These calculated values have been blurred a little, so none is exact

## α-quartz SiO2, nearest-neighbor pair of a Cu interstitial and C at a Si site
approximate HSE06 results
remark: C_Si–Cu_i can rearrange into a lower defect
binding energy with the Fermi level at the valence band's top: 0.28 eV